Surrogate-model predictions

surrogate HSE06 run on orthorhombic Si2N2O, As_O-V_O complex (remark: shallow levels aren't counted) finished: 0/-1 ionization level above the VBM = 2.77 eV
ML-HSE06 run on β-Ga2O3, nearest-neighbor pair of an extra, interstitial Co atom and a Ba atom occupying a Ga site (remark: shallow levels aren't counted) finished: +3/+2 ionization level above the VBM = 0.17 eV
ML-HSE06 run on zircon (ZrSiO4), Ca on Zr's site next to interstitial Mn finished: fixed-charge binding energy for Ca_Zr(-2) + Mn_i(+3) → Ca_Zr–Mn_i(+1) = 3.03 eV
ML-estimated HSE06 run on bixbyite In2O3, 1NN complex of the K interstitial with substitutional Cl on the O site finished: association energy for Cl_O(+1) + K_i(+1) → Cl_O–K_i(+2) = -0.32 eV
estimated HSE06 run on m-HfO2, As-on-Hf substitution and the Ca-on-Hf substitution side by side (remark: shallow levels aren't counted) finished: ε(+1/-1) − E_V = 1.16 eV
ML-HSE06 run on 3C-GaP, nearest-neighbour configuration of one In atom in place of a host Ga atom and the Mn_i defect finished: binding energy associated with In_Ga(0) + Mn_i(+1) → In_Ga–Mn_i(+1) = 0.13 eV
surrogate HSE06 run on wurtzite AlN, substitutional C on the N sublattice paired with La replacing an Al atom (remark: shallow levels aren't counted) finished: energy of the +3/+1 transition above the valence band top = 0.69 eV
ML-predicted r2SCAN run on SiC, interstitially diffusing P in charge state +2, 4H finished: hopping barrier for long-range diffusion = 1.77 eV
ML-HSE06 run on cuprite (Cu2O), complex of a carbon atom occupying a copper site and nitrogen in place of one oxygen atom finished: complex binding energy, C_Cu(+1) + N_O(0) → C_Cu–N_O(+1) = 1.27 eV
ML-estimated HSE06 run on zircon-type HfSiO4, nearest-neighbour configuration of W occupying one Hf site and W on the Si sublattice finished: association energy for W_Hf(0) + W_Si(0) → W_Hf–W_Si(0) = 0.75 eV
ML-predicted HSE06 run on monoclinic ZrO2, Te atom occupying an O site beside Cl at an O site (remark: shallow levels aren't counted) finished: ε(+3/+1) above the valence band maximum = 1.83 eV
ML-HSE06 run on c-BN, vacancy on the N sublattice in the first coordination shell of K at an interstitial site finished: complex binding energy, v_N(+2) + K_i(+1) → v_N–K_i(+3) = -0.44 eV
estimated HSE06 run on rock-salt MgO, B-on-Mg substitution immediately neighbouring Zr at a site normally held by Mg (remark: shallow levels aren't counted) finished: ε(-1/-2) − E_V = 6.45 eV
ML-HSE06 run on α-Al2O3, S in place of one O atom beside substitutional Li on the Al sublattice finished: binding energy (positive if they attract) (Li_Al(-2) + S_O(+1) → Li_Al–S_O(-1)) = 1.73 eV
ML-estimated HSE06 run on 2H-MoS2, one Zn atom in place of a host Mo atom with Na at a site normally held by Mo as its nearest neighbour finished: fixed-charge binding energy (q = -2) = 1 eV
ML-HSE06 run on zinc-blende SiGe, Al_Si-F_Ge pair, an ordered alloy finished: energy lowering upon pairing, Al_Si(-1) + F_Ge(+3) → Al_Si–F_Ge(+2) = 1.88 eV
ML-estimated HSE06 run on beta-Si3N4 (P63/m), Ag_Si-Ga_N pair finished: binding energy (attraction positive) for Ag_Si(-1) + Ga_N(0) → Ag_Si–Ga_N(-1) = 3.76 eV
ML-HSE06 run on wurtzite ZnO, B in place of one Zn atom next to an extra, interstitial C atom (remark: shallow levels aren't counted) finished: position of the +2/+1 level above the VBM = 1.25 eV
ML-HSE06 run on diamond, Y at a site normally held by C in the first coordination shell of As at a site normally held by C finished: equilibrium binding energy at the valence band's top = 0.26 eV
ML-r2SCAN run on Y2O3 (Ia-3), interstitial Co diffusion, bixbyite, charge +3 finished: rate-limiting migration barrier = 1.62 eV
estimated HSE06 run on wurtzite GaN, complex of one Zr atom in place of a host Ga atom and the P_Ga substitutional defect at nearest-neighbour separation finished: binding energy (positive if they attract) (between neutral defects) = 0.64 eV
ML-estimated HSE06 run on cubic GaAs, C_As-K_Ga complex finished: reaction energy gain for C_As(-1) + K_Ga(0) → C_As–K_Ga(-1) = 0.61 eV
ML-r2SCAN run on fluorite CaF2, -2 state of Ba on the Ca site paired with a Ca vacancy finished: kinetic barrier to long-range diffusion = 2.65 eV
ML-predicted HSE06 run on α-quartz SiO2, interstitial O adjacent to substitutional Sc on the Si site finished: stabilization energy of the pair in Sc_Si(0) + O_i(0) → Sc_Si–O_i(0) = 1.89 eV
ML-HSE06 run on Hf0.5Zr0.5O2 in hafnia's polar orthorhombic form, with Hf and Zr in alternate (001) planes, complex of a Be atom occupying a Hf site and F replacing an O atom finished: association energy for Be_Hf(0) + F_O(+1) → Be_Hf–F_O(+1) = 0.71 eV
estimated HSE06 run on ZnSe, Pt interstitial in the +1 charge state, zinc-blende finished: rate-limiting migration barrier = 0.39 eV
ML-predicted r2SCAN run on LaAlO3, interstitially diffusing Ge [+4], rhombohedral finished: migration barrier = 1.84 eV
ML-predicted r2SCAN run on TiO2, Cr(i) in charge state +2, anatase finished: hopping barrier for long-range diffusion = 1.02 eV
surrogate HSE06 run on quartz-type GeO2, Ti on the Ge site beside a Sn atom occupying a Ge site finished: binding energy at E_F = mid-gap = -0.02 eV
estimated HSE06 run on c-Si, Al_Si substitutional defect and the Mg_Si substitutional defect on neighbouring sites finished: binding energy for Al_Si(-1) + Mg_Si(0) → Al_Si–Mg_Si(-1) = 0.94 eV
surrogate HSE06 run on zinc-blende GaSb, Ga_Sb-Hf_Ga pair finished: binding energy with pair and constituents neutral = 1.25 eV